Within ML-r2SCAN+D3, amorphous Ga4Si7Te89 (remark: a learned potential made the glass) is found to have an estimated energy gap excluding band tails of 0.91 eV.
Within ML-HSE06 hybrid DFT, silicon lanthanum oxynitride glass (Si0.53La0.47O1.465N0.2) (remark: a learned potential made the glass) is found to have an estimated bandgap energy with band tails included of 4.83 eV.
Within ML-HSE06 hybrid DFT, Y0.39Mg0.38Si0.12Ta0.11O1.48 glass (remark: a learned potential made the glass) is found to have an estimated bandgap energy with band tails included of 5.12 eV.
amorphous Ga9Ge5Sb44Se42 was studied in ML-HSE06 hybrid DFT (remark: a learned potential made the glass), where its estimated energy gap excluding band tails equals 1.52 eV.
Within ML-HSE06 hybrid DFT, silicon aluminum oxynitride glass (Si0.64Al0.36O1.047N0.516) (remark: a learned potential made the glass) is found to have an estimated bandgap energy with band tails included of 4.60 eV.
amorphous GeSrON (30.9 at.% Ge, 8.7 at.% Sr, 40.5 at.% O and 19.9 at.% N) was studied in ML-r2SCAN meta-GGA (remark: a learned potential made the glass), where its estimated bandgap energy with band tails included equals 2.71 eV.
Within ML-r2SCAN meta-GGA, silicon aluminum oxynitride glass (Si0.74Al0.26O1.36N0.34) (remark: a learned potential made the glass) is found to have an estimated bandgap energy with band tails included of 3.98 eV.
Te0.49Ga0.39Se0.12 glass was studied in ML-HSE06 hybrid DFT (remark: a learned potential made the glass), where its estimated energy gap excluding band tails equals 1.81 eV.